# Approximate values from a learned model

When Ta2TiNi4Sn4 in Cm is calculated with ML-DFT (r2SCAN), the unscreened plasma frequency is 1.5 eV.

When TbNi2F6 in C2/m is calculated with ML-DFT (r2SCAN), the unscreened plasma frequency is 1.3 eV.

When La3Cu7Ga4 in C2/m is calculated with ML-DFT (r2SCAN), the unscreened plasma frequency is 3.2 eV.

When Mg4Ta8Os8C11 in P1 is calculated with ML-DFT (r2SCAN), the unscreened plasma frequency is 2.2 eV.